# Neural-network predictions for real and hypothetical materials (not calculations)

ML-r2SCAN meta-GGA predicts that Ti2Au3In in Fmmm has a maximum Drude plasma frequency of 4.06 eV. ML-r2SCAN meta-GGA gives LaScCrN4 in P21/m a cohesive energy Ec of 5.65 eV per atom. ML-r²SCAN+rVV10 predicts that Ba2LaInTe5 in Cmc21 has a vibrational Helmholtz free energy at 200 K of -26.5 meV/atom. ML-r2SCAN meta-GGA gives SmNi2B2 in C2/c a Fermi-level density of states of 0.461 per eV per atom. ML-r²SCAN+rVV10 gives Cs2S in P63/mmc an average phonon wavenumber of 86 cm-1. ML-r2SCAN meta-GGA predicts that CaMn4H4 in P42/n has a spin polarization ratio at the Fermi level of -3 %. ML-r2SCAN meta-GGA predicts that Cu6AuAl in P-6m2 has a Fermi-level density of states of 0.278 per eV per atom. ML-r2SCAN meta-GGA predicts that Y8Be4CrIr3Pt2 in P-3m1 has a max. atomic moment of 3.48 μ_B. ML-HSE06 hybrid DFT gives Na6O(SeO4)2 in Fm-3m a refractive index (RI) of 1.536. ML-r2SCAN meta-GGA gives InMg4Rh2 in P42/mnm a density of 5.39 g cm⁻³. ML-r2SCAN meta-GGA predicts that CaZrO2 in P63/mmc has a hole effective mass along [001] of 0.93 m_0. ML-r²SCAN+rVV10 gives C24H26O4 in P-1 an electron DOS mass mde of 6.3 m_0. ML-r²SCAN+rVV10 gives Cs4Rb2BiAs in P-6m2 an electron DOS mass mde of 0.172 m_0. ML-r2SCAN meta-GGA predicts that VAlPd2 in P4/mmm has a R(633 nm) of 55.1 %. ML-r2SCAN meta-GGA predicts that Nb5O7 in Cmmm has a density of 6.50 g cm⁻³. ML-r2SCAN meta-GGA gives Mg2Au8Cu in Immm an unscreened intraband plasma energy of 6.47 eV.